# Values estimated by a neural network for real and hypothetical materials

[ML-r²SCAN] RbGaCr2O8 (No. 12): effective mass (holes) = 2.85 m_0
[ML-r²SCAN] aluminium, Bi as a dilute alloying solute: heat of solution ΔH_sol from the pure element = 1.92 eV
[ML-r²SCAN] amorphous hafnium oxide with a CdMg overlayer, with 7 O/nm² at the interface (remark: a learned potential made the glass): work per unit area to separate the interface without relaxation = 3.93 J/m2
[ML-r2SCAN+rVV10] melt-quenched amorphous Bi50C37N13 (mass density 2.588 g cm⁻³) (remark: a learned potential made the glass): E = 78 GPa
[ML-HSE] Sr2LaZrAuSeO9 (R-3): ε∞ = 4.57
[ML-r2SCAN with HSE06 band edges] V5Si3 on AlGaN2(000-1) (remark: this method failed a lab check): electron injection barrier = 1.58 eV
[ML-r2SCAN+rVV10] amorphous Ga16Ge64Te20 (remark: a learned potential made the glass): mass density (ρ) = 5.37 g cm⁻³
[an ML model of the study of adsorption in HSE06 (starting from r2SCAN+rVV10's structures)] (02-21) MnPt3Te8 surface (No. 166): Ead of H using HSE06 = 0.04 eV
[ML-r²SCAN] titanium aluminum carbide 312/zinc oxide (0001) interface: interface energy E_int = -4.79 J/m2
[ML-r2SCAN+rVV10] R-3 CrGeTe3(0001) on P-3m1 MgO2H2(0001), fit 2 (remark: this method failed a lab check): work of interfacial separation = 0.24 J/m2
[an ML model of a dielectric-dependent hybrid + spin-orbit coupling] β-Ga1.75Al0.25O3/β-Al1.25In0.25Ga0.5O3 interface on β-AlIn0.25Ga0.75O3(−201) (remark: this method failed a lab check): valence band offset (first layer relative to the second layer) = 0.08 eV
[ML-r2SCAN+rVV10] (10-1) Y3Zn2B4 surface (No. 12): work function = 3.39 eV